{"formula": "tetragonal HfO₄Th", "sg": "I4₁/a", "xc": "ML-DFT-r2SCAN", "estimated bandgap volume deformation potential αV [eV]": -0.45}
{"formula": "hexagonal NRhSi", "sg": "P6₃/mmc", "xc": "ML-DFT-r2SCAN", "absorptance averaged over the solar spectrum in the opaque limit [%]": 45.5}
{"formula": "LaAlIn7Pd7", "sg": "P4/mmm", "xc": "ML-DFT-r2SCAN", "width of the hyperbolic region [eV]": 0.000}
{"formula": "trigonal Au₂SeTh₃", "sg": "P-3m1", "xc": "ML-r2SCAN+rVV10", "width of the hyperbolic region [eV]": 0.000}